{"formula": "W₃₃Mo₃₀Co₉B₂₈ metallic glass (at.%)", "xc": "ML-DFT-r2SCAN", "remark": "a learned potential made the glass; the modulus is about 15% above a fully relaxed glass's", "Young's modulus [GPa]": 250}